Estimated by a model fitted to DFT

According to ML-predicted r2SCAN+rVV10, hexagonal Hf(10-10) on rhombohedral CaGa2As2(10-14) (remark: this method failed a lab check: work of separation) has a work of separation per unit area of 2.44 J m⁻².
At the ML-predicted r2SCAN+rVV10 level, orthorhombic SrSn(010) on hexagonal Zr(10-10) shows a work of separation per unit area of 1.77 J m⁻².